Estimates for ideal, clean interfaces

ML-r²SCAN+rVV10 predicts that cubic VTc(110)/hexagonal Ti5Si3(10-10) has a work of separation W_sep of 5.5 J m⁻².

ML-r²SCAN+rVV10 predicts that hexagonal Mg(0001)/orthorhombic IrSi(101) has a work of separation W_sep of 2.5 J m⁻².

ML-r²SCAN+rVV10 gives cubic Al(100)/cubic VIr3(111) a work of separation W_sep of 4.6 J m⁻².

ML-r²SCAN+rVV10 predicts that hexagonal AlTi4N3(0001)/cubic Li2Se(110) (remark: this method failed a lab check: work of separation) has a work of separation W_sep of 1.5 J m⁻².

ML-r²SCAN+rVV10 predicts that cubic HfMo2(110)/hexagonal Ho(10-10) has a work of separation W_sep of 3.6 J m⁻².

ML-r²SCAN+rVV10 gives Pm-3m YZn(110) on Pnma PbCl2(001) (remark: this method failed a lab check: work of separation) a work of separation W_sep of 1.3 J m⁻².

ML-r²SCAN+rVV10 gives orthorhombic Ir2Si(001)/rhombohedral InF3(01-12) (remark: this method failed a lab check: work of separation) a work of separation W_sep of 0.9 J m⁻².

ML-r²SCAN+rVV10 gives cubic ScB12(110)/cubic Ag(110) a work of separation W_sep of 2.5 J m⁻².

ML-r²SCAN+rVV10 predicts that monoclinic Zn3Mo2O9(101)/tetragonal BaS3(001) has a work of separation W_sep of 0.5 J m⁻².

ML-r²SCAN+rVV10 predicts that P-3m1 SrZn2P2(0001) on R-3 CrI3(0001) has a work of separation W_sep of 0.4 J m⁻².

ML-r²SCAN+rVV10 predicts that I41/amd Mo2N(101) on Fd-3m C(110) (remark: this method failed a lab check: work of separation) has a work of separation W_sep of 5.8 J m⁻².

ML-r²SCAN+rVV10 gives orthorhombic Cu3Al(100)/cubic Co2MnSi(111) a work of separation W_sep of 3.5 J m⁻².

ML-r²SCAN+rVV10 predicts that tetragonal Hf3Ge2(110)/rhombohedral RbDyO2(10-14) (remark: this method failed a lab check: work of separation) has a work of separation W_sep of 1.7 J m⁻².

ML-r²SCAN+rVV10 gives F-43m NiMnSb(111) on P63/mcm Sc5Ge3(0001) a work of separation W_sep of 2.6 J m⁻².

ML-r²SCAN+rVV10 gives cubic ThP(100)/cubic NdB6(111) a work of separation W_sep of 1.4 J m⁻².

ML-r²SCAN+rVV10 predicts that cubic ZnGa2O4(110)/cubic PtAs2(110) has a work of separation W_sep of 1.4 J m⁻².